Surrogate-model predictions

We ran ML-estimated r2SCAN+rVV10 on the P6_3mc Ru7B3(0001)/Fm-3m CaF2(111) interface (remark: this method failed a lab check: work of separation) and found that its work of separation is 1.06 J/m². We ran ML-estimated r2SCAN+rVV10 on P-3m1 NiTe2(0001) on P-3m1 Sb2Te(0001) and found that its work of separation is 0.36 J/m². When the Pm-3m CuAu3(100)/Pm-3m BaNbO3(100) interface is calculated with ML-estimated r2SCAN+rVV10, the work of separation is 1.76 J/m². When the P6_322 Ni3N(0001)/F-43m GaAs(111)B interface is calculated with ML-estimated r2SCAN+rVV10 (remark: this method failed a lab check: work of separation), the work of separation is 2.87 J/m². We ran ML-estimated r2SCAN+rVV10 on the Pm-3n Mo3Ga(110)/Pm-3m ScPd3(111) interface and found that its work of separation is 3.65 J/m². We ran ML-estimated r2SCAN+rVV10 on the Pnma SrZrO3(001)/F-43m VFeSb(110) interface and found that its work of separation is 2.17 J/m². We ran ML-estimated r2SCAN+rVV10 on the P-6m2 WN(0001)/I4_1/a SrAu2O4(110) interface (remark: this method failed a lab check: work of separation) and found that its work of separation is 4.73 J/m². We ran ML-estimated r2SCAN+rVV10 on the P6_3/mmc Hf(10-10)/Fm-3m CdO(100) interface (remark: this method failed a lab check: work of separation) and found that its work of separation is 3.09 J/m². We ran ML-estimated r2SCAN+rVV10 on I4/mmm In(101) on P63/m Nb3S4(11-20) and found that its work of separation is 0.83 J/m². We ran ML-estimated r2SCAN+rVV10 on the Pnma Ir3Si4(100)/Cmcm BaPdS2(110) interface (remark: this method failed a lab check: work of separation) and found that its work of separation is 1.16 J/m². When the P6_3/mmc AuSn(0001)/I4/mcm CuAl2(101) interface is calculated with ML-estimated r2SCAN+rVV10, the work of separation is 2.47 J/m². We ran ML-estimated r2SCAN+rVV10 on Al(001) on CdF2(111) (fluorite structure) (remark: this method failed a lab check: a work of adhesion's change between two substrates) and found that its work of separation is 1.03 J/m². We ran ML-estimated r2SCAN+rVV10 on the P4/mmm TiAlN2(001) [rock salt (100)]/I4_1/amd ScPO4(110) interface (remark: this method failed a lab check: work of separation) and found that its work of separation is 1.31 J/m². When the I4_1md NbP(001)/P4_2/mnm FeF2(001) interface is calculated with ML-estimated r2SCAN+rVV10 (remark: this method failed a lab check: work of separation), the work of separation is 2.55 J/m². We ran ML-estimated r2SCAN+rVV10 on B-terminated MoB2(0001) (rhombohedral MoB2 structure) covered by NiAl(110) (remark: this method has passed no lab check, and failed one on pairs that react) and found that its work of separation is 3.29 J/m². We ran ML-estimated r2SCAN+rVV10 on the Fm-3m YSe(100)/Fm-3m Pb(111) interface and found that its work of separation is 0.76 J/m². When the Fm-3m Cu(111)/Fm-3m PtSn2(111) interface is calculated with ML-estimated r2SCAN+rVV10, the work of separation is 1.88 J/m². We ran ML-estimated r2SCAN+rVV10 on the Fm-3m VN(100)/Cmcm Zr3AlN(021) interface and found that its work of separation is 3.58 J/m². When the Im-3m W(110)/P4_2/mnm MoO2(100) interface is calculated with ML-estimated r2SCAN+rVV10, the work of separation is 3.27 J/m². We ran ML-estimated r2SCAN+rVV10 on Pm-3m Cu3Au(100) on Fd-3m PrPt2(100) and found that its work of separation is 3.25 J/m². We ran ML-estimated r2SCAN+rVV10 on the Pbcn FeAl3Si2(001)/Im-3m Ta(100) interface and found that its work of separation is 4.09 J/m². When the P6_3/mmc Ta3AlC2(0001)/Fm-3m ScSe(100) interface is calculated with ML-estimated r2SCAN+rVV10, the work of separation is 2.16 J/m². We ran ML-estimated r2SCAN+rVV10 on the I-42d AgInSe2(110)/Fm-3m BaF2(110) interface and found that its work of separation is 0.58 J/m². When Pm-3m CuAu3(111) on Fm-3m Rh(111) is calculated with ML-estimated r2SCAN+rVV10, the work of separation is 3.23 J/m². When the Pnma TiSi(001)/P6_3/mmc Sr(10-10) interface is calculated with ML-estimated r2SCAN+rVV10, the work of separation is 1.5 J/m². When the Cmcm Hf3AlN(001)/Pnna BiTaO4(010) interface is calculated with ML-estimated r2SCAN+rVV10 (remark: this method failed a lab check: work of separation), the work of separation is 1.96 J/m². When I4/mcm Ni2B(101) on P63/mmc MoSe2(0001) is calculated with ML-estimated r2SCAN+rVV10 (remark: this method failed a lab check: work of separation), the work of separation is 1.07 J/m². We ran ML-estimated r2SCAN+rVV10 on P-3m1 CaMg2As2(0001) on P63/mmc Li3P(0001) and found that its work of separation is 1.46 J/m². We ran ML-estimated r2SCAN+rVV10 on F-43m InAs(110) on Fd-3m Lu2Sn2O7(110) and found that its work of separation is 0.74 J/m². When the I4/mmm TiAl3(101)/Pm-3m FeRh(110) interface is calculated with ML-estimated r2SCAN+rVV10, the work of separation is 3.69 J/m². We ran ML-estimated r2SCAN+rVV10 on the Pbam Ru5Si3(100)/P-3m1 Sc2C(0001) interface and found that its work of separation is 3.92 J/m². We ran ML-estimated r2SCAN+rVV10 on P63/mmc BaAgSb(11-20) on P-3m1 CaMg2Bi2(0001) and found that its work of separation is 0.92 J/m².